Machine-learning estimates, not calculations

With ML-predicted r²SCAN+rVV10, we obtain for Im-3m Fe(110) on P6/mmm TaB2(10-12) a W_sep of 4 J m⁻².
Calculations on MgTiO3(0001)/ε-GaSe(0001) with ML-predicted r²SCAN+rVV10 yield a W_sep of 0.4 J m⁻².
With ML-predicted r²SCAN+rVV10, we obtain for Sn(101)/monoclinic MoO2(100) a W_sep of 0.8 J m⁻².
With ML-predicted r²SCAN+rVV10, we obtain for Fm-3m TaN(100) on Pna21 BeSiN2(010) (remark: this method failed a lab check: work of separation) a W_sep of 2.3 J m⁻².
Calculations on Pt5Se4(001)/CdSnP2(110) with ML-predicted r²SCAN+rVV10 (remark: this method failed a lab check: work of separation) yield a W_sep of 0.9 J m⁻².
With ML-predicted r²SCAN+rVV10, we obtain for P63/mmc Tl(10-11) on I4/mmm SrGa4(112) a W_sep of 0.9 J m⁻².
Calculations on Au(111)/Ag2F(10-10) with ML-predicted r²SCAN+rVV10 yield a W_sep of 1.4 J m⁻².
Calculations on HfC(001) with a RuAl(110) overlayer with ML-predicted r²SCAN+rVV10 (remark: this method has passed no lab check, and failed one on pairs that react) yield a W_sep of 3.1 J m⁻².
Calculations on cubic TaN(100)/Os(0001) with ML-predicted r²SCAN+rVV10 yield a W_sep of 4.3 J m⁻².
With ML-predicted r²SCAN+rVV10, we obtain for MgO2H2(0001)/SrCl2(111) a W_sep of 0.2 J m⁻².
With ML-predicted r²SCAN+rVV10, we obtain for ScPt3(111)/TaIr3(111) a W_sep of 5.4 J m⁻².
Calculations on Y2BiO2(001)/ZrSe2(0001) with ML-predicted r²SCAN+rVV10 (remark: this method failed a lab check: work of separation) yield a W_sep of 2.1 J m⁻².
Calculations on Ta2C(01-11)/Ta2O5(100) with ML-predicted r²SCAN+rVV10 (remark: this method failed a lab check: work of separation) yield a W_sep of 2.2 J m⁻².
Calculations on ZrB2(10-11)/SrPd5(0001) with ML-predicted r²SCAN+rVV10 yield a W_sep of 4 J m⁻².
Calculations on PdSb2(111)/TlSbTe2(0001) with ML-predicted r²SCAN+rVV10 (remark: this method failed a lab check: work of separation) yield a W_sep of 1 J m⁻².
With ML-predicted r²SCAN+rVV10, we obtain for Y(0001) on HfO2(111) (baddeleyite structure) (remark: this method failed a lab check: a work of adhesion's change between two substrates) a W_sep of 2 J m⁻².
With ML-predicted r²SCAN+rVV10, we obtain for rock-salt NbN(100)/Mg3NF3(100) (remark: this method failed a lab check: work of separation) a W_sep of 0.8 J m⁻².
With ML-predicted r²SCAN+rVV10, we obtain for NiAl(110)/SrIn2O4(100) (remark: this method failed a lab check: work of separation) a W_sep of 2.2 J m⁻².
With ML-predicted r²SCAN+rVV10, we obtain for hexagonal YSi2(10-10)/Ni3Sn4(001) a W_sep of 2.1 J m⁻².
With ML-predicted r²SCAN+rVV10, we obtain for LaSn3(100)/LaPb3(100) a W_sep of 1.8 J m⁻².
With ML-predicted r²SCAN+rVV10, we obtain for BaBiO3(10-1)/SrBi2O4(100) a W_sep of 0.5 J m⁻².
Calculations on P-6m2 ZrTe(10-10) on Pnma IrSi(011) with ML-predicted r²SCAN+rVV10 yield a W_sep of 0.8 J m⁻².
Calculations on SrNbO3(100)/Co2MnSi(110) with ML-predicted r²SCAN+rVV10 yield a W_sep of 2.6 J m⁻².
Calculations on CoO(100)/SrN6(001) with ML-predicted r²SCAN+rVV10 yield a W_sep of 0.8 J m⁻².